Estimates from a network trained on simulations for real and hypothetical materials (not simulated directly)

ML-r2SCAN gives Mn and Sr on each other's sites in Sr2MnO4 (I4/mmm) (charge: 0) a formation energy of a pair of neighbouring anti-site defects of 7.04 eV.

ML-r2SCAN gives a pair of Zr_Hf and Hf_Zr antisite defects in ordered Hf0.5Zr0.5N (P63/mmc, no. 194) (charge: 0) a formation energy of a pair of neighbouring anti-site defects of 0.21 eV.

ML-r2SCAN gives a pair of F_Ag and Ag_F antisite defects in CaAgF5 (P-1, no. 2) (charge: 0) a formation energy of a pair of neighbouring anti-site defects of 3.57 eV.

ML-r2SCAN predicts that a pair of Na_Au and Au_Na antisite defects in sodium aurate (Cmcm, no. 63) (charge: 0) has a formation energy of a pair of neighbouring anti-site defects of 2.33 eV.

ML-r2SCAN gives a pair of Al_In and In_Al antisite defects in LuHf4AlIn2PtN3 (P63/mmc, no. 194) (charge: 0) a formation energy of a pair of neighbouring anti-site defects of 0.34 eV.

ML-r2SCAN+rVV10 gives a pair of Cu_S and S_Cu antisite defects in copper(II) sulfide (Fddd, no. 70) (charge: 0) a formation energy of a pair of neighbouring anti-site defects of 2.63 eV.

ML-r2SCAN+rVV10 predicts that a pair of Cs_Ag and Ag_Cs antisite defects in Cs3Li2Mg3AgS6 (C2/m, no. 12) (charge: 0) has a formation energy of a pair of neighbouring anti-site defects of 2.02 eV.

ML-r2SCAN gives Pd and Si on each other's sites in Pd5Si3 (C2/c) (charge: 0) a formation energy of a pair of neighbouring anti-site defects of 1.60 eV.

ML-r2SCAN predicts that a pair of Ca_W and W_Ca antisite defects in Ca2WN3 (C2/c, no. 15) (charge: 0) has a formation energy of a pair of neighbouring anti-site defects of 4.17 eV.

ML-r2SCAN gives a pair of Al_Sc and Sc_Al antisite defects in scandium trialuminide (Pm-3m, no. 221) (charge: 0) a formation energy of a pair of neighbouring anti-site defects of 2.99 eV.

ML-r2SCAN predicts that a pair of Pd_Se and Se_Pd antisite defects in Pd16Se7 (I-43m, no. 217) (charge: 0) has a formation energy of a pair of neighbouring anti-site defects of 1.98 eV.

ML-r2SCAN gives a pair of Ag_Mg and Mg_Ag antisite defects in MgAg5 (Cmmm, no. 65) (charge: 0) a formation energy of a pair of neighbouring anti-site defects of 0.12 eV.

ML-r2SCAN gives W and N on each other's sites in SrWN2 (R-3m) (charge: 0) a formation energy of a pair of neighbouring anti-site defects of 8.68 eV.

ML-r2SCAN predicts that Ag and Lu on each other's sites in LuAg2 (I4/mmm) (charge: 0) has a formation energy of a pair of neighbouring anti-site defects of 2.34 eV.

ML-r2SCAN+rVV10 gives K and Ti on each other's sites in Cs3KTiCu4Pd3Se12 (P-1) (charge: 0) a formation energy of a pair of neighbouring anti-site defects of 2.47 eV.

ML-r2SCAN predicts that a pair of U_Tl and Tl_U antisite defects in Tl2U3N4 (P-3m1, no. 164) (charge: 0) has a formation energy of a pair of neighbouring anti-site defects of 3.47 eV.